Machine-learning estimates, not calculations

| Crystal | Method | Remark | Work of separation [J/m²] |
|---|---|---|---|
| cubic ScPd3(110)/tetragonal InGaP2(112) [zincblende (110)] junction | ML-predicted r2SCAN+rVV10 | this method failed a lab check: work of separation | 2.4 |
| cubic FeNi3(110)/tetragonal NbPd3(112) junction | ML-predicted r2SCAN+rVV10 | - | 4.3 |
| R32 Ni3Se2(01-12) on R-3m B6As(01-12) | ML-predicted r2SCAN+rVV10 | this method failed a lab check: work of separation | 1.7 |
| CsCl-type HoRh(111)/rhombohedral Sr2NI(0001) junction | ML-predicted r2SCAN+rVV10 | this method failed a lab check: work of separation | 0.8 |
| cubic AcH2(111)/hexagonal Re(0001) junction | ML-predicted r2SCAN+rVV10 | - | 2.7 |
| Re(0001)/C-terminated Ti3AlC(111) (antiperovskite type) stack | ML-predicted r2SCAN+rVV10 | this method has passed no lab check, and failed one on pairs that react | 5.6 |
| tetragonal GeO2(100)/rhombohedral FeBO3(10-14) junction | ML-predicted r2SCAN+rVV10 | - | 0.7 |
| Im-3m Cs(100) on P-6m2 ZrTe(10-10) | ML-predicted r2SCAN+rVV10 | - | 0.8 |
| hexagonal SrP(10-10)/orthorhombic BaZnF4(010) junction | ML-predicted r2SCAN+rVV10 | - | 0.9 |
| orthorhombic RuB2(100)/monoclinic MoO2(10-1) junction | ML-predicted r2SCAN+rVV10 | - | 2.5 |
| Li(110) on Ni2Si(210) (Co2Si structure) | ML-predicted r2SCAN+rVV10 | this method has passed no lab check, and failed one on pairs that react | 2.3 |
| Tl(0001) on TiO2(001) (anatase structure) | ML-predicted r2SCAN+rVV10 | this method failed a lab check: a work of adhesion's change between two substrates | 0.5 |
| tetragonal PdHg(101)/cubic BaSe(100) junction | ML-predicted r2SCAN+rVV10 | this method failed a lab check: work of separation | 0.7 |
| zircon-type ZrSiO4(110)/tetragonal TbPO4(110) junction | ML-predicted r2SCAN+rVV10 | - | 1.4 |
| Pnma IrGe(011) on Im-3m W(110) | ML-predicted r2SCAN+rVV10 | - | 4.2 |
| trigonal BiPO4(10-10)/cubic GaAs(110) junction | ML-predicted r2SCAN+rVV10 | - | 0.4 |